Estimated by a model fitted to DFT

Within surrogate r2SCAN+rVV10, tetragonal ZnIn2Se4 (001) covered by orthorhombic SrZrO3 (010) is found to have a separation work of 1.05 J m-2. Within surrogate r2SCAN+rVV10, P21/m HfSe3(001) on I4/mmm Sr3Ti2O7(001) is found to have a separation work of 0.39 J m-2. Within surrogate r2SCAN+rVV10, orthorhombic Ir3Si4 (100) covered by cubic TiRe (111) is found to have a separation work of 5.18 J m-2. Within surrogate r2SCAN+rVV10, P6222 TaGe2(10-11) on Fm-3m Pt(111) is found to have a separation work of 4 J m-2. Within surrogate r2SCAN+rVV10, tetragonal BaTiO3 (100) covered by rhombohedral RbDyS2 (10-11) is found to have a separation work of 0.95 J m-2. Within surrogate r2SCAN+rVV10, Pm-3m BaSnO3(110) on Fd-3m Co3O4(100) is found to have a separation work of 1.8 J m-2. cubic RbF (100) covered by tetragonal LaCuOSe (102) was studied in surrogate r2SCAN+rVV10, where its separation work equals 0.55 J m-2. P6/mmm YSi2(11-20) on 4H SiC(11-20) was studied in surrogate r2SCAN+rVV10 (remark: this method failed a lab check: work of separation), where its separation work equals 2.04 J m-2. Fd-3m LaMg2(100) on I4/mcm CuAl2(211) was studied in surrogate r2SCAN+rVV10, where its separation work equals 2.23 J m-2. Within surrogate r2SCAN+rVV10, hexagonal RhTe (10-10) covered by cubic ScAl3 (111) is found to have a separation work of 1.75 J m-2. a TiN (001) coating on Mo2B (101) was studied in surrogate r2SCAN+rVV10 (remark: this method has passed no lab check, and failed one on pairs that react), where its ideal work of separation (W_sep) equals 2.6 J m-2. trigonal CaI2 (0001) covered by cubic Nb (111) was studied in surrogate r2SCAN+rVV10 (remark: this method failed a lab check: work of separation), where its separation work equals 0.66 J m-2. a Ni (111) coating on NaTaO3 (120) was studied in surrogate r2SCAN+rVV10 (remark: this method failed a lab check: a work of adhesion's change between two substrates), where its ideal work of separation (W_sep) equals 1.12 J m-2. a Cr (110) coating on BeO (11−20) was studied in surrogate r2SCAN+rVV10 (remark: this method failed a lab check: a work of adhesion's change between two substrates), where its ideal work of separation (W_sep) equals 1.2 J m-2. orthorhombic HfTe5 (010) covered by cubic Nb (110) was studied in surrogate r2SCAN+rVV10, where its separation work equals 1.7 J m-2. cubic Co (111) covered by hexagonal PdTe (0001) was studied in surrogate r2SCAN+rVV10, where its separation work equals 2.33 J m-2.